Machine-learning estimates for real and hypothetical materials:

Calculations on V6AlAs (Pm-3) with ML-DFT (r2SCAN) yield a current spin polarization of -19 %.

With ML-DFT (r2SCAN), we obtain for CrNi₃Ir₂ (P2₁/m) a current spin polarization of 2 %.

Calculations on Cu6ZnAl (Fm-3m) with ML-DFT (r2SCAN) yield a current spin polarization of 19 %.

With ML-DFT (r2SCAN), we obtain for Ca₆Zn₁₀Ga₇Mo (P6₃/mmc) a current spin polarization of -2 %.